Surrogate-model predictions

anatase TiO2 (I41/amd), In on Ti's site next to Te on O's site
functional: surrogate hybrid DFT (HSE06)
remark: shallow levels aren't counted
transition level below conduction band (+7/+5): 2.61 eV

α-Al2O3 (No. 167), complex formed by a sodium-on-aluminum substitution and the sodium interstitial
functional: ML-hybrid DFT (HSE06)
remark: shallow levels aren't counted
transition level below conduction band (0/-1): 6.95 eV

monoclinic Ga2O3, complex formed by a calcium-on-gallium substitution and a sodium-on-gallium substitution
functional: estimated hybrid DFT (HSE06)
remark: shallow levels aren't counted
transition level below conduction band (-1/-2): 2.35 eV

β-Si3N4, complex formed by a gallium-on-silicon substitution and a gallium-on-silicon substitution
functional: ML-hybrid DFT (HSE06)
remark: shallow levels aren't counted
transition level below conduction band (-1/-2): 4.29 eV

cubic GaAs, complex formed by a rhenium-on-gallium substitution and the oxygen interstitial
functional: ML-hybrid DFT (HSE06)
remark: shallow levels aren't counted
transition level below conduction band (+1/0): 0.78 eV

hexagonal La2O3 (P-3m1), N on O's site next to Si on O's site
functional: surrogate hybrid DFT (HSE06)
remark: shallow levels aren't counted
transition level below conduction band (+5/+3): 2.95 eV

2H-WSe2, complex formed by an aluminum-on-tungsten substitution and a beryllium-on-tungsten substitution
functional: estimated hybrid DFT (HSE06)
remark: shallow levels aren't counted
transition level below conduction band (-1/-2): 0.82 eV

o-HfO2 (No. 29), complex formed by a fluorine-on-oxygen substitution and the vanadium interstitial
functional: surrogate hybrid DFT (HSE06)
remark: shallow levels aren't counted
transition level below conduction band (+3/+2): 3 eV